# Approximate values from a learned model for real and hypothetical materials (not simulated directly)

When TaP(001) grown on Zn2SiO4(11-20) is calculated with ML-r2SCAN+rVV10 (remark: this method failed a lab check), the W_sep is 2.88 J m⁻².

We ran ML-r2SCAN meta-GGA on LiCuAlF6 (P-31c) and found that its mh* is 16.8 m₀.